According to ML-HSE06 hybrid DFT, the point defect Br$_{Se}$ in ZnCd$_{2}$Te$_{2}$Se (Cmc2$_{1}$) (remark: further charges may be stable) has a (0/-1) charge transition level above the VBM of 1.88 eV.
According to ML-HSE06 hybrid DFT, SnIn$_{14}$ZnAl$_{2}$As$_{18}$ (P6$_{3}$mc) has a predicted E$_{g}$ of 0.66 eV.
According to ML-r2SCAN meta-GGA, the interface between crystalline ZrC and amorphous Al$_{2}$O$_{3}$ (remark: a learned potential made the glass) has an unrelaxed W$_{ad}$ of 1.63 J m-2.
According to ML-r2SCAN meta-GGA, GaSrGe (P3m1) has a room-temperature resistivity of 74 μΩ cm.
At the ML-r²SCAN+rVV10 with HSE06 band edges level, the point defect Er$_{Cd}$ in InCd$_{2}$AgS$_{4}$ (I$\bar{4}$2m) (under the most favorable growth conditions for the defect) (remark: further charges may be stable) shows an E$_{form}$ (E$_{F}$ at midgap) of 0.97 eV.
According to ML-r²SCAN with HSE06 band edges, the point defect V$_{O}$ in TaYO$_{4}$ (I4$_{1}$/a) (under the most favorable growth conditions for the defect) (remark: further charges may be stable) has an E$_{form}$ (E$_{F}$ at midgap) of 0.24 eV.
At the ML-r2SCAN meta-GGA level, O3Y2Al15 (R-3m) shows a formation enthalpy of -0.86 eV atom⁻¹.
At the ML-r²SCAN+rVV10 with HSE06 band edges level, hexagonal YSi$_{2}$(11$\bar{2}$0) deposited on monoclinic CaGa$_{4}$O$_{7}$(100) (remark: this method failed a lab check) shows a Φ$_{Bn}$ of 0.84 eV.
According to ML-r2SCAN meta-GGA, Zn$_{3}$Rb$_{2}$S$_{4}$ (P2$_{1}$/c) has a modulus of rigidity of 17.1 GPa.
At the ML-HSE06 hybrid DFT level, interstitial Li in Sr2Li4SnAs4 (R-3m) (remark: further charges may be stable) shows a (+1/0) charge transition level above the VBM of 0.64 eV.
According to ML-r2SCAN meta-GGA, TaScO$_{4}$ (C2/m) (evaluated at temperature T = 300 K) has a phonon thermal conductivity of the isotopically pure crystal of 10.0 W m⁻¹ K⁻¹.
At the ML-HSE06 hybrid DFT level, the point defect F$_{O}$ in Ga$_{4}$BaO$_{7}$ (Pmn2$_{1}$) (remark: further charges may be stable) shows a (+1/0) charge transition level above the VBM of 4.33 eV.
At the ML-r²SCAN with HSE06 band edges level, the ZrSi/AlN(000$\bar{1}$) interface (remark: this method failed a lab check) shows a Φ$_{Bn}$ of 2.18 eV.
At the ML-r2SCAN meta-GGA level, the Bi_Ru + Ru_Bi antisite pair in BiRuY$_{2}$ (P4/mmm) (charge: 0) shows a total energy change on exchanging the positions of two nearby atoms of 1.89 eV.
At the ML-r²SCAN with HSE06 band edges level, the point defect K$_{Ba}$ in norsethite BaMgC$_{2}$O$_{6}$ (R$\bar{3}$c) (under the most favorable growth conditions for the defect) (remark: further charges may be stable) shows an E$_{form}$ (E$_{F}$ at midgap) of -1.01 eV.
According to ML-HSE06 hybrid DFT, the point defect Ti$_{Ga}$ in Ga$_{2}$SrO$_{4}$ (Fddd) (remark: further charges may be stable) has a (+1/0) charge transition level above the VBM of 4.27 eV.
At the ML-r2SCAN meta-GGA level, 29.9Y$_{2}$O$_{3}$-36.4SiO$_{2}$-33.8MgO glass (mol%) (remark: a learned potential made the glass) shows a formation energy per atom of -3.35 eV atom⁻¹.
At the ML model of the study of adsorption in HSE06+D4 (starting from r²SCAN's structures) level, a (110)-oriented ThVB$_{2}$O$_{6}$ surface (P4mm) shows a H* adsorption energy ΔE$_{ads}$ (hybrid DFT, HSE06+D4) of 0.12 eV.
At the ML-r2SCAN meta-GGA level, Ga$_{6}$In$_{4}$Zn$_{5}$Te$_{8}$S$_{12}$ (I$\bar{4}$) shows a modulus of rigidity of 23.0 GPa.
According to ML-r²SCAN+rVV10, Ca(111) in contact with δ-MoN-type MoN(0001) (remark: this method failed a lab check) has a work of separation of 3.11 J m-2.
According to ML-r2SCAN meta-GGA, Y3RhSe2 (Immm) has a formation enthalpy of -1.60 eV atom⁻¹.
According to ML-r²SCAN+rVV10 with HSE06 band edges, P63/mmc WSe2(0001) on Ia-3 Lu2O3(100) has a valence band lineup (WSe$_{2}$ measured from Lu$_{2}$O$_{3}$) of 1.47 eV.
According to ML-GW (G0W0@r²SCAN), TiAgTlF$_{6}$ (P3) has a predicted E$_{g}$ of 6.16 eV.
At the ML-r²SCAN+rVV10 level, a (221)-oriented NbBaTe$_{3}$ surface (Pm$\bar{3}$m) shows an E$_{vac}$ − E$_{F}$ of 4.29 eV.